Estimates, from a fitted model

For each compound: ML-estimated electrical resistivity [μΩ cm]; ML-estimated melting point [K]
P4/mmm EuBi3 is 76 1001
Ga₆BiSb (gallium bismuth antimonide) is 80 509
intermetallic Cu₀.₄Pt₀.₆ is 10.2 1545
intermetallic Ba₅Ga₂Bi₆ is 162 1095
HfZrRhLaC₄ is 129 2454
intermetallic La₂Al₅ is 50 1545
Ce₁₁Ag₄O₉ (cerium silver oxide) is 140 1938
intermetallic Au₂Pb₀.₁₉₀₂Sn₀.₇₆₀₈ is 36.2 842
Sc₂.₁Li₄.₉Ge₂ (scandium lithium germanide) is 125 1281
Ta3CoS6 is 244 1668
Fe₂GeC is 105 1332
intermetallic YbRh₂Bi is 55 1652
Ni₂GaI (nickel gallium iodide) is 52 1010
intermetallic HoAgAl₃ is 21.5 1363
Hf3O4 is 127 2448
Ni12As0.3P4.7 is 68 1351